Estimates only: a machine-learned model predicted what each named method would give, and no value below is a calculation or measurement. Some random noise has been added.

In ML-estimated DFT-r2SCAN, the solute segregation energy (energy with the dopant at its preferred interface site less that with it in the semiconductor) associated with silicon on a host lattice site at the boundary between Ge (111) and a film of Zr2Rh (remark: an idealized interface) is 0.00 eV.
For the beryllium-on-Si substitution at the interface between PdCu3 and SiGe (110) (remark: an idealized interface), the segregation energy at the ML-estimated DFT-r2SCAN level of theory is about -1.22 eV.
This section concerns phosphorus substituting for Si at the interface that SiGe (100) forms with Rh (remark: an idealized interface), whose energy of segregation (dopant at the optimal interface site minus dopant in the semiconductor) in ML-estimated DFT-r2SCAN is -0.79 eV.
For an extra nitrogen atom between lattice sites at the Si (110) face beneath a layer of BaGe6 (remark: an idealized interface), ML-estimated DFT-r2SCAN gives the interfacial dopant segregation energy as -1.6 eV.
Modelling magnesium occupying one Ge site sitting between the Lu3Si5 (AlB2 type with ordered vacancies) film and the Ge (100) surface (remark: an idealized interface) with ML-estimated DFT-r2SCAN, one finds that the bulk-to-interface transfer energy (dopant energy at the best interface site minus that in the semiconductor) is -2.24 eV.
Question: For one magnesium atom in place of a host Si atom at the interface of Si3Ge (001) with an overlayer of a-HfO2 (remark: an idealized interface; a learned potential made the glass), what is the interface segregation energy in ML-estimated DFT-r2SCAN? Answer: -1.7 eV.
Property: dopant segregation energy; system: K (bcc) on Si (111) with the aluminum-on-Si substitution at the interface (remark: an idealized interface); ML-estimated DFT-r2SCAN value: -0.4 eV.
In the case of interstitial manganese at the buried interface of CoSi2-covered Ge (110) (remark: an idealized interface), the interface segregation energy (referenced to the dopant inside the semiconductor, negative if the best interface site attracts it) from ML-estimated DFT-r2SCAN is -4.2 eV.
